hafnium diselenide monolayer on a niobium(110) electrode | ML-r2SCAN+rVV10 | unrelaxed work of separation: 1.80 J/m²
monolayer WSi2N4 on Re(0001) | ML-r2SCAN+rVV10 | unrelaxed work of separation: 0.48 J/m²
MoSSe monolayer (Se side down) on a cobalt disilicide (111) electrode | ML-r2SCAN+rVV10 | unrelaxed work of separation: 0.39 J/m²
tin disulfide monolayer on a niobium(100) electrode | ML-r2SCAN+rVV10 | unrelaxed work of separation: 8.64 J/m²
monolayer SnSe2 on Cu(110) | ML-r2SCAN+rVV10 | unrelaxed work of separation: 3.69 J/m²
bismuth oxychloride monolayer on a rhodium ditelluride electrode | ML-r2SCAN+rVV10 | unrelaxed work of separation: 0.23 J/m²
bismuth oxyiodide monolayer on an arsenic(01$\bar{1}$2) electrode | ML-r2SCAN+rVV10 | unrelaxed work of separation: 0.27 J/m²
monolayer GaS on Ag(100) | ML-r2SCAN+rVV10 | unrelaxed work of separation: 0.47 J/m²